Estimates from a network trained on simulations for known or invented materials (not calculations)

BaAg2Ga2 (I4/mmm) was studied in ML-DFT (r2SCAN), where its shear modulus G equals 17.2 GPa. Within ML-r2SCAN+U and HSE06, NbCCo3O8 (R-3m) is found to have a low-frequency dielectric constant of 10.4.